* wolframite-type zinc tungstate, Ru on the Zn site (Ru_Zn): ML-r²SCAN with HSE06 band edges (remark: further charges may be stable) (+1/0) donor level above the valence band 3.20 eV
* monolayer SnS2 contacted by Pb (100): ML-r²SCAN+rVV10 energy per unit area to separate the interface into unrelaxed slabs 0.46 J m-2